Estimated by a model fitted to DFT

Formula	System	Method	Charge-conserving binding energy for Be_Ga(0) + Ni_Ga(+1) → Be_Ga–Ni_Ga(+1) [eV]
wurtzite GaN	substitutional Ni on the Ga sublattice beside Be in place of one Ga atom	ML-HSE06	0.4